Properties predicted by machine learning for known or invented materials:

Formula & Method & Remark & W$_{sep}$ [J/m^2] \\
\hline
Pm-3m YAg(110) on P4/mmm PdHg(111) & ML-r2SCAN+rVV10 & this method failed a lab check & 2.68 \\
tetragonal AlGaAs$_{2}$ (100) [zincblende (110)] grown on tetragonal HgCdTe$_{2}$ (100) [zincblende (110)] & ML-r2SCAN+rVV10 & this method failed a lab check & 0.57 \\
P4/mmm MnPd(001) on Pnma GaO2H(100) & ML-r2SCAN+rVV10 & this method failed a lab check & 1.16 \\
rhombohedral NaHF$_{2}$ (01$\bar{1}$2) grown on B2 VTc (111) & ML-r2SCAN+rVV10 & this method failed a lab check & 0.89 \\
cubic PbTe (100) grown on orthorhombic InGaN$_{2}$ (010) [wurtzite (10-10)] & ML-r2SCAN+rVV10 & this method failed a lab check & 1.08 \\
cubic GaP (111)B grown on sodalite-type Ca$_{4}$Al$_{6}$O$_{13}$ (100) & ML-r2SCAN+rVV10 & this method failed a lab check & 1.15 \\
P-3m1 PtSe2(0001) on F-43m AlAs(100), fit 2 & ML-r2SCAN+rVV10 & this method failed a lab check & 0.49 \\
cubic CeO$_{2}$ (111) grown on tetragonal BaTe$_{2}$ (100) & ML-r2SCAN+rVV10 & this method failed a lab check & 0.65 \\
Pnna BiTaO4(010) on C2/m CuAl(11-2) & ML-r2SCAN+rVV10 & this method failed a lab check & 1.48 \\
P63mc CdSe(10-10) on P4/nmm WO3(001) & ML-r2SCAN+rVV10 & this method failed a lab check & 0.31 \\
I41/amd YPO4(100) on P6322 BaAl2O4(0001), fit 2 & ML-r2SCAN+rVV10 & this method failed a lab check & 1.57 \\
AlB2-type YSi$_{2}$ (10$\bar{1}$1) grown on C15 NdMg$_{2}$ (110) & ML-r2SCAN+rVV10 & this method failed a lab check & 1.99 \\
zinc-blende ZnTe (110) grown on tetragonal InGaP$_{2}$ (112) [zincblende (110)] & ML-r2SCAN+rVV10 & this method failed a lab check & 0.93 \\
P-3c1 Mg4Nb2O9(0001) on Cmc21 Ca3Ti2O7(100) & ML-r2SCAN+rVV10 & this method failed a lab check & 1.84 \\
F-43m BP(110) on I4/mmm Y2BiO2(101) & ML-r2SCAN+rVV10 & this method failed a lab check & 1.06 \\
cubic Laves phase ScNi$_{2}$ (100) grown on fcc Ni (100) & ML-r2SCAN+rVV10 & this method failed a lab check & 4.46 \\
I4/mmm MoSi2(110) on Fm-3m CaO(100) & ML-r2SCAN+rVV10 & this method failed a lab check & 0.89 \\
R3m MoS2(0001) on I-42m Cu2HgSiTe4(001) & ML-r2SCAN+rVV10 & this method failed a lab check & 0.33 \\
tetragonal Zr$_{3}$Si (110) grown on fcc Cu (110), lattice match 3 & ML-r2SCAN+rVV10 & this method failed a lab check & 3.78 \\
cubic K$_{2}$SiF$_{6}$ (111) grown on cubic BaO (100) & ML-r2SCAN+rVV10 & this method failed a lab check & 0.28 \\
Pm-3m HfRu(110) on I41/amd LuPO4(100) & ML-r2SCAN+rVV10 & this method failed a lab check & 1.49 \\
perovskite CaSnO$_{3}$ (100) grown on tetragonal GeO$_{2}$ (101) & ML-r2SCAN+rVV10 & this method failed a lab check & 2.29 \\
bcc Li (110) grown on trigonal CaMg$_{2}$Sb$_{2}$ (0001) & ML-r2SCAN+rVV10 & this method failed a lab check & 0.95 \\
hexagonal AuSn (10$\bar{1}$0) grown on cubic Si (111) & ML-r2SCAN+rVV10 & this method failed a lab check & 2.01 \\